Estimates, from a fitted model

# ML-estimated formation energy [eV/atom]; ML-estimated mean atomic volume [Å^3]; ML-estimated shear modulus [GPa]
SrMg₃TeSe₂S: -1.63 25 26.1
Ti₀.₈Hf₀.₂H₁.₅: -0.47 8.6 55
Cu3As0.2P0.8O4: -1.32 11.7 28.6
MnNaO₁₂Sr₂Tl₄: -1.57 14.5 34.9
ZnFe₂O₂F₄: -2.26 11.4 47.2
Y2Na6S5O10: -2.16 15.1 24.8
Zn2HgSe3: -0.63 24 22.8
BaGa4O7: -2.46 13.9 45.3
CaMgH₄ (No. 63): -0.43 11.2 34.1
Mo₃O₁₄Ta₂: -2.34 15.5 26.1
NdNbSn3O7: -2.35 16.1 35.2
CoNi₂Pb: 0.09 13.6 36.0
Ho3MoH3Se5: -1.29 18.4 33.9
Cd3N2: 0.25 15.5 41.5
Zn2Pd: -0.45 14.9 37.2
Fe₂EuCr₂ (No. 139): 0.05 16.7 41.3
Co₀.₉Cu₀.₁O₀.₈₉: -1.22 9.7 63
CsHg2Cl5: -1.17 30 7.2
Al₃Co (No. 136): -0.41 14.5 77
Ga₂₁Ni₈: -0.31 15.0 54
MnFe₄O₇: -1.76 10.6 60
Sr₃S₄: -2.05 26 25.6
Si₂NiAs₇: -0.16 18.7 46.2
CrGaNi₂: -0.21 12.0 46.8